A Sr self-interstitial in Sr2TeCl2 (I4/mmm, No. 139) was studied in ML-HSE06 (remark: further charges may be stable), where its donor level (+/0) above Ev equals 3.0 eV.

A P self-interstitial in Mn2PN3 (Cmc2_1, No. 36) was studied in ML-r2SCAN with HSE06 band edges (remark: further charges may be stable), where its donor level (+/0) above Ev equals 1.4 eV.

N replacing O in Li2O2 (dilithium peroxide) (P6_3/mmc, No. 194) was studied in ML-HSE06 (remark: further charges may be stable), where its donor level (+/0) above Ev equals 0.9 eV.

An O monovacancy in BaSi2O2Cl2 (Pbcn, No. 60) was studied in ML-HSE06 (remark: further charges may be stable), where its donor level (+/0) above Ev equals 1.3 eV.

Li replacing Sr in Sr5Ge2N6 (C2/c, No. 15) was studied in ML-DD-RSH-CAM (remark: further charges may be stable), where its donor level (+/0) above Ev equals 0.3 eV.

An O self-interstitial in SrHf(PO4)2 (P2_1/m, No. 11) was studied in ML-r2SCAN with HSE06 band edges (remark: further charges may be stable), where its donor level (+/0) above Ev equals 1.5 eV.

Sb on Ga's site in InGa2Sb3 (Cc) was studied in ML-r2SCAN+rVV10 with HSE06 band edges (remark: further charges may be stable), where its donor level (+/0) above Ev equals 0.6 eV.

Ag on Zn's site in Mg2ZnP2 (P3m1) was studied in ML-HSE06 (remark: further charges may be stable), where its donor level (+/0) above Ev equals 0.0 eV.